Estimated by a model fitted to DFT

crystal, method, remark, work of separation W_sep [J/m2]
Pm-3m LiTl(100) on R-3c Al2O3(0001), surrogate r2SCAN+rVV10, this method failed a lab check: work of separation, 1.98
Ni3N(0001) on top of InSb(111)B, surrogate r2SCAN+rVV10, this method failed a lab check: work of separation, 2.63
MgF2(101) on top of SrMg2As2(10-11), surrogate r2SCAN+rVV10, -, 0.6
Cu2SiS3(010) on top of AlO2H(100), surrogate r2SCAN+rVV10, -, 0.29
Ba(110) bonded to Zr-terminated Zr2SnC(0001), surrogate r2SCAN+rVV10, "this method has passed no lab check, and failed one on pairs that react", 1.59
Cmcm VB(111) on I4/mcm CoSn2(100), surrogate r2SCAN+rVV10, -, 1.97
P6/mmm YB2(10-11) on P63/mmc MoTe2(0001), surrogate r2SCAN+rVV10, this method failed a lab check: work of separation, 0.83
Hf2Ge(211) on top of CaGa4O7(110), surrogate r2SCAN+rVV10, this method failed a lab check: work of separation, 2.28